Machine-learning estimates, not calculations

| formula | system | theory | pair binding energy at total charge -2 [eV] |
|---|---|---|---|
| monoclinic HfO2 | Mo_Hf-W_Hf pair | surrogate HSE06 | 0.02 |